Estimates from a network trained on simulations for known or invented materials (not calculations)

- Ba8Al3Ga3Sn2 (P-4m2, no. 115): ML-r2SCAN meta-GGA elastic constant C66 20 GPa
- PdIn4Zn2 (P2/m, no. 10): ML-r2SCAN+rVV10 elastic constant C66 23 GPa
- AgCr3O8 (C2/m): ML-r2SCAN+U elastic constant C66 34 GPa
- Mg2Mn4Cd4GeSb11Te (I-4m2, no. 119): ML-r2SCAN+rVV10 elastic constant C66 17 GPa
- CaLaCo4 (C2/m, no. 12): ML-r2SCAN meta-GGA elastic constant C66 27 GPa
- CaAg8Zn2 (C2/m, no. 12): ML-r2SCAN meta-GGA elastic constant C66 32 GPa
- LiHo2TaO6 (P21/c): ML-r2SCAN meta-GGA elastic constant C66 72 GPa
- LaCeCu6P2 (P-42_1m, no. 113): ML-r2SCAN meta-GGA elastic constant C66 41 GPa
- Ba2Rh2Fe3In (Cm, no. 8): ML-r2SCAN meta-GGA elastic constant C66 21 GPa
- NiPd3 (C2/m, no. 12): ML-r2SCAN meta-GGA elastic constant C66 73 GPa
- La2Al2GeS8 (Cmc21): ML-r2SCAN meta-GGA elastic constant C66 25 GPa
- Y3HfTaZn3 (Immm, no. 71): ML-r2SCAN meta-GGA elastic constant C66 57 GPa
- Na8N2Te (I4_1md, no. 109): ML-r2SCAN meta-GGA elastic constant C66 16 GPa
- OsIrAl3 (I4mm): ML-r2SCAN meta-GGA elastic constant C66 152 GPa
- Sr2SnGeAs2Pd4 (C2, no. 5): ML-r2SCAN meta-GGA elastic constant C66 25 GPa
- Ru4Si3 (Pnma, no. 62): ML-r2SCAN meta-GGA elastic constant C66 123 GPa